Surrogate-model predictions

polar orthorhombic HfO2, complex of an extra, interstitial Cu atom and a Li atom at an interstitial site
functional: ML-estimated HSE06
fixed-charge binding energy (q = -4): 0.47 eV

zinc-blende GaP, As on P's site next to Cl on P's site
functional: ML-predicted HSE06
fixed-charge binding energy (q = +1): 0.06 eV

diamond-cubic Ge [Fd-3m], one Au atom in place of a host Ge atom immediately neighbouring O at an interstitial site
functional: ML-HSE06
binding energy of the neutral pair: 0.45 eV

red copper oxide [Pn-3m], pair made of a sodium-on-copper substitution and vanadium in an interstitial position
functional: ML-predicted hybrid DFT (HSE06)
pair binding energy (positive means attraction) for Na_Cu[0] + vanadiumᵢ[0] -> (Na_Cu–vanadiumᵢ)[0]: 0.23 eV

monoclinic Ga2O3, O at an interstitial site next to W at a site normally held by Ga
functional: estimated HSE06
binding energy for all-neutral constituents: 2.03 eV

monoclinic ZrO2, B on Zr's site next to C on O's site
functional: surrogate HSE06
energy lowering upon pairing, B_Zr(-1) + C_O(+2) → B_Zr–C_O(+1): 3.54 eV

zinc-blende GaAs, first-neighbour pair formed by the K_i defect and Si at a site normally held by As
functional: ML-predicted HSE06
E_B (neutral): 1.74 eV

MgO [Fm-3m], Be_Mg-F_O complex
functional: ML-estimated HSE06
Fermi-level-dependent binding energy at mid-gap: 0.49 eV

tetragonal SrTiO3, substitutional Ga on the O site next to the B_Ti substitutional defect
functional: surrogate HSE06
binding energy (positive if they attract) (B_Ti(-1) + Ga_O(0) → B_Ti–Ga_O(-1)): 1.3 eV

wurtzite ZnO, complex of Be at a Zn site and interstitial C
functional: ML-estimated HSE06
binding energy (attraction positive) for Be_Zn(0) + C_i(+1) → Be_Zn–C_i(+1): 1.01 eV

hexagonal BN, empty N lattice site immediately neighbouring the Y-on-B substitution
functional: ML-predicted HSE06
binding energy (positive if they attract) (Fermi level at mid-gap): 3.51 eV

anatase TiO2, vacancy of O next to interstitial Li
functional: ML-predicted HSE06
binding energy in the neutral charge state: -0.13 eV